Output of a DFT surrogate (not simulated directly).

ML-r²SCAN predicts that AlAs (001) covered by HfB2 has an interfacial energy per unit area (γ_int) of 2.05 J/m^2.